## trigonal YLa5Ge4 (P312), (0001) slab
ML-DFT-r2SCAN results
work function: 2.43 eV

## orthorhombic Au3Ni2Ba3 (Cmcm)
ML-DFT-r2SCAN results
plasma frequency: 2.17 eV

## monoclinic zinc metavanadate (ZnV2O6) (C2/m), Ni_V, in the growth limit that most favours this defect
ML-r2SCAN with HSE06 band edges results
remark: further charges may be stable
formation energy with Fermi level in mid gap: 3.62 eV

## bilayer NbReTe4
ML-r2SCAN+rVV10 results
remark: this method failed a lab check
work of separation: 0.347 J/m²

## Zr4FeRh (Fm-3m)
ML-DFT-r2SCAN results
plasma frequency: 2.68 eV

## C2/m NbAs2(20-1) on Im-3m W(110)
ML-r2SCAN+rVV10 results
remark: this method failed a lab check
work of separation: 3.66 J/m²

## triclinic Zn6Ca2NF13 (P-1), F_i
ML-DFT-HSE06 results
remark: further charges may be stable
transition level above valence band (0/-1): 1.03 eV

## triclinic YSb2S4 (P1)
ML-r2SCAN and r2SCAN+rVV10 results
electronic permittivity: 9.4